Estimates, from a fitted model

Table. ML-estimated transverse sound velocity [km·s⁻¹].
intermetallic KBe<sub>2</sub>Cr: 3.2
intermetallic CdNi<sub>2</sub>Bi<sub>4</sub> (Cmcm): 1.4
Ba0.15Sr0.85H2O2: 2.5
K<sub>2</sub>AuIBr<sub>4</sub>: 1.1
PrLiSi<sub>2</sub> (praseodymium lithium silicide): 3.3
CrBiSbS: 1.8
Li3TbAs2: 3.1
Tl<sub>2</sub>FeS<sub>2</sub> (thallium iron sulfide): 1.4
Ti<sub>0.82</sub>Ta<sub>0.1</sub>AlO<sub>0.08</sub> (titanium tantalum aluminum oxide): 4.1
La<sub>3</sub>Al<sub>5</sub>O<sub>12</sub> (lanthanum aluminum oxide): 4.0
MgTiNi<sub>2</sub>As<sub>2</sub> (magnesium titanium nickel arsenide): 3.0
As0.88P0.12: 2.2
Mg<sub>2.99</sub>Y<sub>0.01</sub>Sb<sub>1.8</sub>Bi<sub>0.2</sub>: 1.9
Er10Si10TbTi2: 3.0
CoS1.82Se0.0032Te0.1568: 3.3
Ni0.06Pt0.94: 1.8